{"formula": "a-SiO2/a-HfO2 (oxide layer: 50% Ba + 50% Tc)", "xc": "ML-DFT-r2SCAN", "remark": "a learned potential made the glass; this method failed a lab check; the HfO2 is largely crystalline", "threshold voltage shift [V]": -0.876}
{"formula": "amorphous SiO2/HfO2 with an oxide layer of 50% Ca and 50% Sn", "xc": "ML-DFT-r2SCAN", "remark": "a learned potential made the glass; this method failed a lab check; the HfO2 is largely crystalline", "threshold voltage shift [V]": -0.467}
{"formula": "a-SiO2/a-HfO2 (oxide layer: 75% Ho + 25% W)", "xc": "ML-DFT-r2SCAN", "remark": "a learned potential made the glass; this method failed a lab check; the HfO2 is largely crystalline", "threshold voltage shift [V]": -0.231}
{"formula": "a-SiO2/a-HfO2 (oxide layer: 75% Te + 25% Al)", "xc": "ML-DFT-r2SCAN", "remark": "a learned potential made the glass; this method failed a lab check; the HfO2 is largely crystalline", "threshold voltage shift [V]": -0.661}
{"formula": "a-SiO2/a-HfO2 (oxide layer: 75% V + 25% Dy)", "xc": "ML-DFT-r2SCAN", "remark": "a learned potential made the glass; this method failed a lab check; the HfO2 is largely crystalline", "threshold voltage shift [V]": -0.215}
{"formula": "a-SiO2/a-HfO2 (oxide layer: 75% Ba + 25% Lu)", "xc": "ML-DFT-r2SCAN", "remark": "a learned potential made the glass; this method failed a lab check; the HfO2 is largely crystalline", "threshold voltage shift [V]": -1.128}
{"formula": "a-SiO2/a-HfO2 interface with BeO_x interlayer", "xc": "ML-DFT-r2SCAN", "remark": "a learned potential made the glass; this method failed a lab check; the HfO2 is largely crystalline", "threshold voltage shift [V]": 0.054}
{"formula": "a-SiO2/a-HfO2 (oxide layer: 75% Sr + 25% Li)", "xc": "ML-DFT-r2SCAN", "remark": "a learned potential made the glass; this method failed a lab check; the HfO2 is largely crystalline", "threshold voltage shift [V]": -1.135}